Output of a DFT surrogate for possibly hypothetical materials (not first-principles results).

ML-HSE run on Pb₃Li₁₄Rb₂O₁₄ (#71) finished: estimated smallest valence-to-conduction band separation at the same k-point = 3.5 eV